Surrogate-model predictions

When diffusing W interstitials in charge state +2 in GeO2 (rutile) is calculated with estimated r2SCAN, the diffusion barrier is 1.99 eV.

We ran surrogate HSE06 on Ag in interstitial configuration carrying total charge 0 in monoclinic ZrO2 and found that its migration energy is 1.93 eV.

When the 0 state of the Sn interstitial in Si2N2O (orthorhombic) is calculated with estimated r2SCAN, the diffusion barrier is 0.86 eV.

When interstitial vanadium diffusion in Si (singly positive) is calculated with ML-r2SCAN, the migration barrier is 1.19 eV.

We ran ML-r2SCAN on I(i), q = +1 in Y2O3 (Ia-3) (bixbyite) and found that its rate-limiting migration barrier is 1.26 eV.

We ran ML-r2SCAN on Si-site Cl with an adjacent Si vacancy, q = +1 in SiC (4H) and found that its kinetic barrier to long-range diffusion is 5.63 eV.

When Sr substituting In and migrating via a In vacancy [-4] in InP (F-43m) (zinc-blende) is calculated with ML-r2SCAN, the kinetic barrier to long-range diffusion is 2.01 eV.

We ran surrogate r2SCAN on Ni-site B with an adjacent Ni vacancy in NiSi2 (fluorite-type) and found that its energy barrier for diffusion (excluding formation) is 2.5 eV.

We ran ML-r2SCAN on the Si interstitial, q = +2 in Cu2O (cuprite) and found that its hopping barrier for long-range diffusion is 0.76 eV.

We ran ML-predicted r2SCAN on migration of interstitial Nb in CaF2 (Fm-3m) (fluorite-type, charge +5) and found that its long-range migration barrier is 2.75 eV.

When vacancy-mediated germanium diffusion in ZnSe (F-43m) (zinc-blende, on Zn's site, paired with a vacancy of Zn, charge -2) is calculated with ML-HSE06, the kinetic barrier to long-range diffusion is 1.66 eV.

We ran ML-estimated r2SCAN on iron migration by the interstitial mechanism in SnO (P4/nmm) (tetragonal, charge +2) and found that its rate-limiting migration barrier is 0.65 eV.

We ran estimated r2SCAN on mobile interstitial Re, q = +1 in α-Al2O3 and found that its migration barrier is 3.56 eV.

When I(Ge) diffusing via V(Ge) [-1] in Ge (Fd-3m) (diamond-cubic) is calculated with ML-estimated r2SCAN, the migration enthalpy is 1.39 eV.

When interstitial vanadium diffusion in rhombohedral lanthanum aluminum oxide (doubly positive) is calculated with ML-predicted r2SCAN, the migration barrier is 1.95 eV.

We ran surrogate HSE06 on Pd migration by the interstitial mechanism in Ga2O3 (C2/m) (β-phase, charge +2) and found that its kinetic barrier to long-range diffusion is 0.95 eV.